Estimated by a model fitted to DFT

formula & system & method & result \\
\hline
zinc(II) selenide (ZnSe) & vacancy–Lu complex ($\mathrm{Vac_{Zn}}$–$\mathrm{Lu_{Zn}}$) & ML-estimated HSE06 & binding energy (positive if they attract) (Lu_Zn(+1) + v_Zn(-1) → Lu_Zn–v_Zn(0)) 0.65 eV \\
elemental silicon (Si) & Ga–Al complex ($\mathrm{Ga_{Si}}$–$\mathrm{Al_{Si}}$) & estimated HSE06 & binding energy (positive if they attract) (Al_Si(-1) + Ga_Si(-1) → Al_Si–Ga_Si(-2)) -0.67 eV \\